- Al(111) on rock salt-structured TaC(001): ML-r2SCAN+rVV10 (remark: this method failed a lab check) work of separation W$_{sep}$ 1.77 J/m2
- Bi$_{12}$Nb$_3$WO$_{28}$ in P1, triclinic: ML-r²SCAN formation energy from the elements -1.77 eV per atom
- a-SiO$_2$/a-HfO$_2$ (oxide layer: 50% Ga + 50% Sr, 10.9×10¹⁴ cations/cm²): ML-r²SCAN (remark: a learned potential made the glass; this method failed a lab check; the HfO2 is largely crystalline) threshold-voltage change (ΔV$_{TH}$) -0.619 V
- gurimite (barium orthovanadate), La at the Ba position (La$_{Ba}$): ML-r2SCAN with HSE06 band edges (remark: further charges may be stable) E(1+/0) - E$_{VBM}$ 4.33 eV
- Mo$_3$Si/AlSb(110) interface: ML-r²SCAN interfacial energy 1.51 J/m2
- K$_2$HgGeSe$_4$ in Pca2$_1$, orthorhombic, temperature: 300: ML-r2SCAN+rVV10 isotropic average of the lattice thermal conductivity tensor at 300 K without isotopic disorder (phonon Boltzmann equation, r2SCAN meta-GGA) 0.39 W/(m K)
- KGaP2S7 in C2: ML-r2SCAN and r2SCAN+rVV10 static k value 9.4
- Mn$_2$TiO$_6$ in C2/m, monoclinic: ML-r2SCAN+U+rVV10 valence-band hole effective mass 3.17 mₑ
- VCoAl (130) in Cmcm, orthorhombic: ML-r²SCAN γ$_{surf}$ 2.48 J/m2
- Sc$_{10}$Si$_8$O$_3$ (10-10) in P6/mmm, hexagonal: ML-r²SCAN WF 3.60 eV
- Fe$_{12}$Zn$_5$RhO$_{18}$ in Cm, monoclinic: ML-r²SCAN formation energy from the elements -1.41 eV per atom
- Nb3Ir on AlN(000-1): ML-r2SCAN with HSE06 band edges (remark: this method failed a lab check) n-SBH 2.20 eV